Estimates for ideal, clean interfaces

When a film of ZnSnF6(01-12) on B6As(10-11) is calculated with surrogate r2SCAN+rVV10, the W_sep is 1.72 J/m^2.

When Cr(110)/MoSi2(110) is calculated with surrogate r2SCAN+rVV10 (remark: this method has passed no lab check, and failed one on pairs that react), the W_sep is 4.49 J/m^2.

We ran surrogate r2SCAN+rVV10 on a film of Na2Se(111) on hexagonal CdSe(10-10) and found that its W_sep is 0.41 J/m^2.

We ran surrogate r2SCAN+rVV10 on a film of TiSb2(112) on Cu(111) and found that its W_sep is 2.14 J/m^2.

We ran surrogate r2SCAN+rVV10 on a film of Pt(110) on Co2Si(100) and found that its W_sep is 4.62 J/m^2.

When a film of Pt2Si(101) on Ti2N(110) is calculated with surrogate r2SCAN+rVV10, the W_sep is 4.55 J/m^2.

We ran surrogate r2SCAN+rVV10 on a film of Co2MnGa(111) on Au(100) and found that its W_sep is 3.3 J/m^2.

When a film of TmTl(100) on Ca3Ti2O7(100) is calculated with surrogate r2SCAN+rVV10 (remark: this method failed a lab check: work of separation), the W_sep is 2.22 J/m^2.

We ran surrogate r2SCAN+rVV10 on Pm-3m ZrIr3(110) on Cmc21 Ca3Ti2O7(100) (remark: this method failed a lab check: work of separation) and found that its W_sep is 1.45 J/m^2.

We ran surrogate r2SCAN+rVV10 on a film of B13C2(0001) on WN(0001) and found that its W_sep is 6.46 J/m^2.

When a film of FePt(001) on RuAs2(101) is calculated with surrogate r2SCAN+rVV10 (remark: this method failed a lab check: work of separation), the W_sep is 3.45 J/m^2.

We ran surrogate r2SCAN+rVV10 on a film of NbB(010) on Pm(0001) and found that its W_sep is 3.24 J/m^2.

We ran surrogate r2SCAN+rVV10 on a film of ZnSe2(100) on RbF(100) and found that its W_sep is 0.21 J/m^2.

When a film of ScB2(10-11) on InGaSb2(112) [zincblende (110)] is calculated with surrogate r2SCAN+rVV10 (remark: this method failed a lab check: work of separation), the W_sep is 1.57 J/m^2.

When Fm-3m HfB12(111) on Fm-3m CeO2(111) is calculated with surrogate r2SCAN+rVV10 (remark: this method failed a lab check: work of separation), the W_sep is 2.26 J/m^2.

When a film of Pt2Si(101) on SrMg(100) is calculated with surrogate r2SCAN+rVV10, the W_sep is 2.78 J/m^2.

We ran surrogate r2SCAN+rVV10 on Fm-3m Al(111) on Pnma Ir2Si(100) and found that its W_sep is 4.61 J/m^2.

When a film of Pd4Se(001) on Cu(111) is calculated with surrogate r2SCAN+rVV10, the W_sep is 3.27 J/m^2.

When a film of Pt3Ge(112) on CaZrO3(001) is calculated with surrogate r2SCAN+rVV10 (remark: this method failed a lab check: work of separation), the W_sep is 1.41 J/m^2.

When a film of Ca(111) on LiPd(10-10) is calculated with surrogate r2SCAN+rVV10, the W_sep is 2.62 J/m^2.

We ran surrogate r2SCAN+rVV10 on Fm-3m Co2FeAl(100) on Im-3m Fe(110) and found that its W_sep is 4.55 J/m^2.

When a film of Nb(111) on LaPt2(111) is calculated with surrogate r2SCAN+rVV10, the W_sep is 3 J/m^2.

We ran surrogate r2SCAN+rVV10 on a film of Na(100) on Rb2S3(100) (remark: this method failed a lab check: work of separation) and found that its W_sep is 1.22 J/m^2.

We ran surrogate r2SCAN+rVV10 on Os(0001) on W5Si3(101) (W5Si3 structure) (remark: this method has passed no lab check, and failed one on pairs that react) and found that its W_sep is 5.36 J/m^2.

When a film of LiPd(10-11) on PrPt2(110) is calculated with surrogate r2SCAN+rVV10, the W_sep is 2.55 J/m^2.

When a film of Si(111) on Bi2GeTe4(0001) is calculated with surrogate r2SCAN+rVV10, the W_sep is 0.92 J/m^2.

We ran surrogate r2SCAN+rVV10 on I4/mcm Ta5Si3(110) on Fm-3m Cs2TeCl6(100) (remark: this method failed a lab check: work of separation) and found that its W_sep is 0.7 J/m^2.

We ran surrogate r2SCAN+rVV10 on Mo(110)/PtCoO2(11−20) (remark: this method has passed no lab check, and failed one on pairs that react) and found that its W_sep is 3.88 J/m^2.

When a film of BaMoO3(110) on BaNb7O9(001) is calculated with surrogate r2SCAN+rVV10, the W_sep is 1.17 J/m^2.

We ran surrogate r2SCAN+rVV10 on a film of PtCoO2(0001) on IrSi(101) and found that its W_sep is 5.42 J/m^2.

We ran surrogate r2SCAN+rVV10 on a film of Nb2GaC(0001) on SnO2(101) (remark: this method failed a lab check: work of separation) and found that its W_sep is 4.47 J/m^2.

When a film of Ta2Ni(110) on DyNiSb(110) is calculated with surrogate r2SCAN+rVV10 (remark: this method failed a lab check: work of separation), the W_sep is 3.41 J/m^2.